These calculated values have been blurred a little, so none is exact.

The entry for interstitial H next to interstitial H in HfO2 (Pca21) records the approximate DFT-HSE06 metastable (+/0) defect level below the bottom of the conduction band as about 4.16 eV.
Note on the interface of Ge on Si(001): valence-band offset (Ge minus Si) with approximate DFT-r2SCAN is 0.78 eV.
Approximate DFT-r2SCAN | a pair made of substitutional magnesium on the aluminum site and a copper interstitial defect (Mg_Al–Cu_i) in α-Al2O3 (R-3c) (remark: Mg_Al–Cu_i can rearrange into a lower defect) | metastable (0/-) defect level above the top of the valence band | 7.07 eV
Checked the approximate r2SCAN+rVV10 with HSE06 band edges conduction-band offset (TiO2 minus InAs) for I41/amd TiO2(101) on F-43m InAs(110) and got about -0.01 eV.
For a pair made of substitutional titanium on the silicon site and the silicon vacancy (Ti_Si–V_Si) in beta-Si3N4 (remark: the host may rearrange around Ti_Si–v_Si(-2); Ti_Si–v_Si can rearrange into a lower defect), the metastable (2-/3-) defect level below the bottom of the conduction band expected from approximate DFT-HSE06 is about 3.21 eV.
Approximate DFT-r2SCAN predicts the upper limit of the migration energy within the (0 1 0) plane for Ge migration by the interstitial mechanism in HfZrO4 (Pc, ordered ferroelectric, charge +4) to be about 2.54 eV.
The table lists the approximate DFT-HSE06 (0/2-) defect level above the top of the valence band for a pair made of substitutional carbon on the nitrogen site and an oxygen antisite on the nitrogen site (C_N–O_N) in sinoite (Si2N2O) (remark: C_N–O_N(0) has rearranged away from the named sites) as about 4.5 eV.
Question: For the VN (100)/SnO monolayer contact, what is the rigid work of separation in approximate r2SCAN+rVV10? Answer: about 0.3 J m⁻².
